Calculated results with some random noise added

When a sulfur substitutional on nitrogen next to a magnesium substitutional on boron in cubic boron nitride is calculated with approximate hybrid DFT (HSE06), the complex binding energy for (Mg_B-S_N)^{+} from Mg_B^{0} + S_N^{+} (positive if bound) is -0.31 eV.

When Si on La's site next to Zr on La's site in hexagonal La2O3 in P-3m1 is calculated with approximate hybrid DFT (HSE06) (remark: the host may rearrange around Si_La–Zr_La(+3)), the complex binding energy for (Si_La-Zr_La)^{3+} from Si_La^{+} + Zr_La^{+} + h⁺ (positive if bound) is 0.69 eV.

When Sn on In's site next to Zn on In's site in bixbyite In2O3 in Ia-3 is calculated with approximate hybrid DFT (HSE06), the complex binding energy for neutral pair from neutral constituents (positive if bound) is 2.05 eV.

We ran approximate hybrid DFT (HSE06) on Al on Si's site next to Y on Zr's site in ZrSiO4 in I41/amd and found that its complex binding energy for neutral pair from neutral constituents (positive if bound) is 0.63 eV.